Machine-learning estimates, not calculations

ErMg(110) on copper gallium sulfide (101); ML-estimated r²SCAN+rVV10 (remark: this method failed a lab check: work of separation); work of separation: 2.39 J/m²
palladium(111) on top of litharge-type tin monoxide (001); ML-estimated r²SCAN+rVV10 (remark: this method failed a lab check: a work of adhesion's change between two substrates); work of separation: 2.29 J/m²
trimolybdenum silicide (110) on nickel(111); ML-estimated r²SCAN+rVV10; work of separation: 4.33 J/m²
Ima2 Ba2In2O5(100) on Pbam PbZrO3(001); ML-estimated r²SCAN+rVV10; work of separation: 2.12 J/m²
indium(101) on thallium indium ditelluride (110); ML-estimated r²SCAN+rVV10 (remark: this method failed a lab check: work of separation); work of separation: 0.69 J/m²
LaRu2(100) on TiW(111) [bcc (111)]; ML-estimated r²SCAN+rVV10; work of separation: 4.7 J/m²
FeAl6(001) on indium germanate (010); ML-estimated r²SCAN+rVV10 (remark: this method failed a lab check: work of separation); work of separation: 2.53 J/m²
tin(100) on AgCd2GaS4(100); ML-estimated r²SCAN+rVV10 (remark: this method failed a lab check: work of separation); work of separation: 0.65 J/m²